Estimates from a network trained on simulations for real and hypothetical materials (not simulated directly)

ML-r²SCAN run on Cr4AgGaC2 (space group P-6m2) finished: optical reflectivity R at 650 nm = 54 %
ML-r2SCAN+rVV10 and r2SCAN run on rhombohedral InHgPS (space group No. 160) finished: polaron effective mass m*_p (electron) = 0.06 m_0